# Learned estimates of DFT results for real and hypothetical materials

With ML-r2SCAN+rVV10, we obtain for cubic SnTe₂(221) surface [Pa3̄] a surface energy per unit area of 0.25 J m⁻². With ML-r²SCAN, we obtain for rhombohedral Tl₄C₃O₁₂ [R3̄] a bulk modulus B of 83 GPa. With ML-r2SCAN+rVV10, we obtain for monoclinic C₄H₄N₆S₂ [C2/c] an effective mass of electrons of 4.9 m_0. Calculations on BaF₂(111) with a ScAlN₂(010) [wurtzite (10-10)] overlayer with ML-r2SCAN+rVV10 (remark: this method failed a lab check) yield a work of separation of 1.05 J m⁻². Calculations on KTaO3/KTa0.25Nb0.75O3 on LaScO3(001) with an ML model of a dielectric-dependent hybrid + spin-orbit coupling (remark: this method failed a lab check) yield a VBM of the first layer relative to the second layer of -0.14 eV. Calculations on a Cd₀.₅Mg₀.₅Te/CdS₀.₁₈₇₅Se₀.₃₁₂₅Te₀.₅ heterostructure on CdTe(110) with ML-HSE06 + spin-orbit coupling (remark: this method failed a lab check) yield a VBM of the first layer relative to the second layer of -0.12 eV. Calculations on a-Si₀.₇₂Al₀.₂₆Ti₀.₀₂O₀.₉₉₄N₀.₅₈₄ with an ML model of a learned potential yield a specific mass of 2.70 g/cm3. With ML-r²SCAN, we obtain for Sr3SnSeS3 [Pm-3m] an estimated band gap of 0.47 eV.